Compound; Theory; Shortest distance across [Å]
WN(101̄2) deposited on MnIr(112); ML-r2SCAN+rVV10; 2.38